Properties predicted by machine learning for real and hypothetical materials (not calculations).

Crystal, Space group, Case, Method, Result
amorphous Y-Si-La-O (cation ratio Y:Si:La = 49:27:24), -, -, an ML model of a learned potential, density ρ 4.86 g/cm³
Zn₂Se₃O₈, "C2/c, no. 15", "(401̄)-oriented surface, from the bulk band edges", ML-HSE06, VBM depth below vacuum 7.84 eV